Machine-learned estimates follow: all values approximate what the named method would give, and none is a calculation or measurement. Some random noise has been added.

Result for one Sc atom in an interstitial position in the interfacial region of PtAl2/Si(110) (remark: an idealized interface), ML-estimated r2SCAN level, interfacial dopant segregation energy: -3.4 eV.
The ML-estimated HSE06 value of the complex binding energy (sum of the two neutral formation energies minus that of the neutral pair) for a complex of the Bi-on-S substitution and N on the S sublattice at nearest-neighbour separation in monolayer MoS2 is about 0.87 eV.
The short answer is that the ML-estimated HSE06 binding energy (drop in energy from two distant neutral defects to one neutral pair) for the As_Si substitutional defect next to the Bi_C substitutional defect in 3C-SiC is 1.2 eV.
If ML-estimated HSE06 is used for the N_i defect trapped by a vacant site bordered by three Be in substitutional positions in silicon, the resulting trap binding energy (last interstitial only, all species neutral, positive if trapped) is about 4.2 eV.
For a system consisting of an interstitial vanadium atom at the interface of Si(001) with an overlayer of amorphous Zr0.9Al0.1O1.95 (remark: an idealized interface; a learned potential made the glass), the ML-estimated r2SCAN segregation energy (dopant energy at the best interface site minus that inside the semiconductor) is -0.5 eV.
What does ML-estimated r2SCAN give for the interfacial segregation energy of interstitial Cl in the interfacial region of amorphous Al0.8Y0.2O1.5/Ge(001) (remark: an idealized interface; a learned potential made the glass)? -3.5 eV.
